Machine-learning estimates, not calculations

compound  symmetry  system  functional  remark  result
HfO2  Pca21  single Hf vacancy and Lu occupying one Hf site on neighbouring sites  ML-estimated HSE06  shallow levels aren't counted  -1/-2 level, VBM-referenced 1.87 eV
theta-Al2O3  -  Re_Al-Sn_Al pair  estimated HSE06  -  binding energy (positive if they attract) (Re_Al(0) + Sn_Al(0) → Re_Al–Sn_Al(0)) 0.59 eV